# A fitted model's guesses for possibly hypothetical materials

## Sb2OS2 in C2/m, at 300 K
ML-r²SCAN+rVV10 results
isochoric heat capacity: 1.7 MJ/(m³ K)

## Ag1 As1 Cu1 O4 in P21/c, no. 14, at 300 K
ML-DFT (r2SCAN) results
isochoric heat capacity: 2.5 MJ/(m³ K)

## Ag1 Cs1 K1 Sb1 in P-3m1, no. 164, at 300 K
ML-r²SCAN+rVV10 results
isochoric heat capacity: 1.1 MJ/(m³ K)

## O1 Se2 Y2 in P-1, no. 2, at 300 K
ML-r²SCAN+rVV10 results
isochoric heat capacity: 1.7 MJ/(m³ K)

## Ga3Co2Ag5I2O18 in R-3m, at 300 K
ML-DFT (r2SCAN) results
isochoric heat capacity: 2.8 MJ/(m³ K)

## As3 Bi4 Fe8 O24 Sr1 in P1, no. 1, at 300 K
ML-r²SCAN+U results
isochoric heat capacity: 2.6 MJ/(m³ K)

## O7 P2 V1 in P21, no. 4, at 300 K
ML-r²SCAN+U results
isochoric heat capacity: 2.1 MJ/(m³ K)

## Cd2 Mg1 O1 Se2 in Cmc21, no. 36, at 300 K
ML-r²SCAN+rVV10 results
isochoric heat capacity: 1.7 MJ/(m³ K)